All results below come from a machine-learned surrogate that estimates what the named method would give; none is a calculation or measurement. Some random noise has been added.

Our ML-estimated HSE06 estimate of the defect-defect binding energy for the Mo-on-Zr substitution paired with the Sb-on-O substitution at nearest-neighbour distance in monoclinic ZrO2 (remark: all defects neutral) is 1.4 eV.
The pair binding strength (energy by which the neutral pair lies below its separate neutral constituents) obtained with ML-estimated HSE06 for O on the Se sublattice as a nearest neighbour of a single Ga atom replacing W in monolayer WSe2 is 0.2 eV.
The ML-estimated HSE06 value of the neutral-state binding energy for Te substituting for P directly beside Mo substituting for In in zinc-blende InP is 0.4 eV.
ML-estimated HSE06 puts the neutral-pair binding energy (positive when the pair is more stable than its separate neutral parts) for Te at a site normally held by Se in the first coordination shell of Bi occupying one Se site in monolayer WSe2 at about 0.4 eV.
Going by ML-estimated HSE06, the pair dissociation energy (energy needed to split the neutral pair into isolated neutral defects) for a defect pair in monolayer MoS2 with the Al adatom next to an extra Ag atom on the monolayer should be 1.1 eV.
